Predictions of a model fitted to DFT:

ML-r2SCAN meta-GGA run on orthorhombic Mg4O4Se2S in Amm2, orthorhombic finished: electron band mass = 0.34 m0